Predictions of a model fitted to DFT

orthorhombic SrHfZnGa₃ (#20) was studied in ML-r²SCAN, where its bare plasma frequency ω_pl equals 3.52 eV. Within ML-r²SCAN, orthorhombic Ag₂Zn₇Ge₂ (#71) is found to have a bare plasma frequency ω_pl of 6.09 eV. Within ML-r2SCAN+rVV10, rhombohedral YNiTiS₅ (#146) is found to have a bare plasma frequency ω_pl of 1.21 eV. Within ML-r²SCAN, hexagonal ScNi₆SnB₄Pt₅ (#189) is found to have a bare plasma frequency ω_pl of 3.39 eV. cubic Pa₁₁Ru₁₂C₁₈ (#217) was studied in ML-r²SCAN, where its bare plasma frequency ω_pl equals 1.16 eV. Within ML-r²SCAN, hexagonal Y₉Zn₉Pt₄Rh₂ (#187) is found to have a bare plasma frequency ω_pl of 3.04 eV. Within ML-r²SCAN, trigonal Sc₃In₃Ga₂Au (#157) is found to have a bare plasma frequency ω_pl of 2.88 eV. orthorhombic WIr₂ (#62) was studied in ML-r²SCAN, where its bare plasma frequency ω_pl equals 2.83 eV. Within ML-r²SCAN, AgRhO2 (Pmmm) is found to have a bare plasma frequency ω_pl of 2.24 eV. rhombohedral Tm₆TaO₁₂ (#148) was studied in ML-r²SCAN, where its bare plasma frequency ω_pl equals 0.85 eV. Mg3Ir4Sn (I4/mmm) was studied in ML-r²SCAN, where its bare plasma frequency ω_pl equals 6.56 eV. Within ML-r²SCAN, monoclinic SrAgAl₃ (#11) is found to have a bare plasma frequency ω_pl of 4.32 eV. Within ML-r²SCAN, orthorhombic Y₂Rh₃InAl₄ (#47) is found to have a bare plasma frequency ω_pl of 4.17 eV. Within ML-r²SCAN, trigonal Nb₃Fe₈Co (#156) is found to have a bare plasma frequency ω_pl of 2.23 eV. La2PtCuAu (P21/m) was studied in ML-r²SCAN, where its bare plasma frequency ω_pl equals 2.96 eV. Within ML-r²SCAN, CeCuAl (P-62m) is found to have a bare plasma frequency ω_pl of 2.02 eV. Within ML-r²SCAN, trigonal Sr₂CaNd₂CuSi (#147) is found to have a bare plasma frequency ω_pl of 1.67 eV. monoclinic La₂AgZn (#11) was studied in ML-r²SCAN, where its bare plasma frequency ω_pl equals 2.78 eV. cubic HfCrW₄ (#216) was studied in ML-r²SCAN, where its bare plasma frequency ω_pl equals 4.19 eV. Within ML-r²SCAN, tetragonal Ba₅Ge₃ (#130) is found to have a bare plasma frequency ω_pl of 0.76 eV. Within ML-r²SCAN, monoclinic Fe₇Ni₅Pt₂ (#8) is found to have a bare plasma frequency ω_pl of 5.17 eV. orthorhombic Ta₆C₄Ga (#63) was studied in ML-r²SCAN, where its bare plasma frequency ω_pl equals 3.31 eV. Within ML-r²SCAN, tetragonal BaMg₉Rh₂ (#141) is found to have a bare plasma frequency ω_pl of 2.88 eV. Within ML-r²SCAN, Ti4AuC2Bi (P-6m2) is found to have a bare plasma frequency ω_pl of 3.69 eV.